formula  space group  case  method  result
Bi₃CuHf₂  P4̄m2, tetragonal  -  ML-r²SCAN  formation energy E_f calculated with spin–orbit coupling (SOC) -0.1 eV atom⁻¹
Ca5Se2Sb  I4/mcm  -  ML-r²SCAN  elastic modulus c44 28 GPa
Pd₉BaCs₅Te₁₂  Cm, monoclinic  -  ML-r²SCAN  volume 33 Å³ per atom
Al3Ga6As2Pd13Rh9  P41  -  ML-r²SCAN  lowest plasmon energy 18 eV
PbSiSe₃  P2/c, monoclinic  -  ML-HSE  predicted band gap with SOC 1.9 eV
BHOs  P6₃/mmc, hexagonal  -  ML-r²SCAN  elastic anisotropy (universal index) 0.4
Sn₅GaYCa₂Mg₃O₁₈  P3, trigonal  -  ML-HSE  predicted lowest direct bandgap 4.5 eV
Lu5Y3O12  I212121  -  ML-r²SCAN  electron polaron stabilization energy 132 meV
AuAgZrY  F4̄3m, cubic  -  ML-r²SCAN  dip position in the reflection spectrum 429 nm
PdCu₆Ga₅Zn₅La₂  R3̄m, rhombohedral  -  ML-r²SCAN  ratio of bulk to shear moduli (K/G) 2.2
Au₂Ti₃Ta₄  C2/m, monoclinic  -  ML-r²SCAN  Im ε_inter at ħω = 5 eV 10
AlNi₂Li  Fm3̄m, cubic  -  ML-r²SCAN  K 132 GPa
NiLa₂Ti₃  P4/mmm, tetragonal  -  ML-r²SCAN  product of resistivity and electron mean free path along the most favourable axis 13 ×10⁻¹⁶ Ω m²
HgSr₃Te₂F₁₇  P1̄, triclinic  -  ML-r²SCAN  E_coh 4.0 eV atom⁻¹
PtNiBr₆  R3̄, rhombohedral  -  ML-GW (G₀W₀@r2SCAN)  predicted lowest direct bandgap 2.3 eV
Bi₃AlBa₃  Cmce, orthorhombic  -  ML-r2SCAN+rVV10  pressure derivative of the band gap -45 meV/GPa
HgLaSbS  R3̄m, rhombohedral  at 300 K  ML-r2SCAN+rVV10  volumetric heat capacity at constant volume 1.4 MJ/(m³ K)
Ti2Mo3Si  P63/mmc  -  ML-r²SCAN  reflectivity for light of wavelength 450 nm 59 %
Hf₇Sc₂₂SbPd₂Ru₇  Pmmm, orthorhombic  -  ML-r²SCAN  spin polarisation P(E_F) 3 %
distrontium silicide  Fm3̄m, cubic  at 300 K  ML-r²SCAN  ω at 90% κ_ph accumulation 113 cm^-1
Y2Rh9Bi  C2/m  -  ML-r²SCAN  reflectivity at the dip 58 %
yttrium metaborate  P6₃/mmc, hexagonal  (202̄3) face  ML-r²SCAN  occupied surface-state energy referenced to the valence band top 0.6 eV
Al₃Fe₃Pt₂  Cm, monoclinic  -  ML-r²SCAN  magnetization 0.80 T
HfRuLiO₄  P4/nmm, tetragonal  -  ML-r²SCAN  E_coh 6.0 eV atom⁻¹